| formula | space group | system | method | remark | result |
|---|---|---|---|---|---|
| Be2Si2SbAs3 | No. 7 | C incorporated on the Sb sublattice (C_Sb) | an ML model of the study of a defect (r²SCAN, against HSE06's band edges) | further charges may be stable | defect's formation energy in mid-gap, under the growth that favours it 1.53 eV |
| Ho2PoTe2 | No. 71 | (011) surface | ML-r²SCAN+rVV10 | 4f levels left out | ionization potential 5.38 eV |
| Be2Sb2O7 | Fd-3m | - | ML-HSE | - | estimated band gap 3.40 eV |
| SnGeAs | No. 166 | - | ML-r²SCAN+rVV10 | - | formation energy -0.02 eV per atom |
| Fd-3m Mg2GeO4 (111)/R-3 NaBiO3 (0001) stack | - | - | ML-r²SCAN+rVV10 | this method failed a lab check | work of separation 1.75 J/m² |
| BaAl/amorphous SiO2 interface | - | - | ML-r²SCAN | a learned potential made the glass | unrelaxed work of separation 2.21 J/m² |
| Ca2PbSe3 | No. 71 | (001) surface, from the bulk band edges | ML-r²SCAN+rVV10 | - | ionization potential 4.71 eV |
| InGa2Fe2Pt | No. 25 | - | ML-r²SCAN | - | shear modulus 47.8 GPa |
| In0.125Al0.4375Ga0.4375Sb/In0.9375Ga0.0625P0.3125Sb0.6875 heterojunction, (001) orientation, at the in-plane lattice constant of GaSb | - | - | ML-HSE06 with spin–orbit coupling | this method failed a lab check | hole barrier from the first layer into the second -0.08 eV |
| Rb2Zr2Se3S3Cl2 | Pmm2 | - | ML-r²SCAN | - | bulk modulus 22.3 GPa |
| CuPdAsSe2 | No. 36 | - | ML-r²SCAN | - | resistivity at 300 K 61 μΩ cm |
| Sr4Cu4O11 | No. 65 | Cu–Sr exchange defect, charge: 0 | ML-r²SCAN+U | - | energy to exchange two nearby atoms 3.38 eV |